Neural-network predictions

Q: What does ML-DFT (r2SCAN) give for Pd2Ge on diamond(110)?
A: The interface energy per unit area is 4.79 J m-2.

Task: estimate the ML-DFT (r2SCAN) result for the ScGe/Si(110) interface, with interfacial S.
Answer: interface energy per unit area 0.07 J m-2

Task: estimate the ML-DFT (r2SCAN) result for the Re2P/InGaAs2(001) interface.
Answer: interface energy per unit area 1.46 J m-2

Q: What does ML-DFT (r2SCAN) give for the ZrIr2/GaP(100) interface?
A: The interface energy per unit area is 0.61 J m-2.